Neural-network predictions for real and hypothetical materials (not first-principles results):

[ML-r2SCAN+rVV10] Ag9GaSe6 (space group P213): incompressibility = 58 GPa
[ML-HSE06] amorphous As83La17 oxynitride with 14% N (remark: a learned potential made the glass): estimated gap with tail states = 3.85 eV
[ML-r2SCAN+rVV10 with HSE06 band edges] trigonal CaMg2N2 (0001)/cubic CoCr2O4 (110) heterojunction: VBM of CaMg2N2 relative to CoCr2O4 = 1.08 eV
[ML-r2SCAN on a learned potential's paths] YbPd2Zn3 (space group P6/mmm), Zn migration by the interstitial mechanism, path: the easiest: E_m = 0.35 eV
[ML-r2SCAN] (10-14)-oriented NaS8Sn4 surface (space group R3m): H2O adsorption energy using the regularized-restored SCAN (r²SCAN) functional = -0.65 eV
[ML-r2SCAN0] barium orthosilicate (space group I4/mmm): low-frequency dielectric constant = 17.1
[ML-r2SCAN+rVV10] AgMg(110) on SiO2(001) (α-cristobalite structure) (remark: this method failed a lab check): reversible work per unit area to separate the interface into two free surfaces = 1.95 J/m²
[ML-r2SCAN+U, with HSE06's ε∞] Ca2PWO6 (space group P21/m): low-frequency dielectric constant = 14.9
[ML-r2SCAN+rVV10] Be3MnPb3S9Se4 (space group Imm2), at 300 kelvin: isotopically pure κ_ph = 0.98 W m⁻¹ K⁻¹
[ML-r2SCAN+rVV10] (101)-oriented As5OSr8 surface (space group I-4): specific surface energy = 0.76 J/m²
[ML-r2SCAN] amorphous N-P-H (10 at.% P and 7 at.% H, balance N) (remark: a learned potential made the glass): formation energy = -0.44 eV atom⁻¹
[ML-HSE06+SOC] In0.875Ga0.125As/In0.25Al0.75As0.875P0.125 on GaAs(001) (remark: this method failed a lab check): VBM of In0.875Ga0.125As relative to In0.25Al0.75As0.875P0.125 = 0.66 eV